{"compound": "(0001)-oriented GdGe2Ni2Ru surface", "space_group": "P6_3/mmc", "method": "ML-r²SCAN", "work function Φ [eV]": 2.81}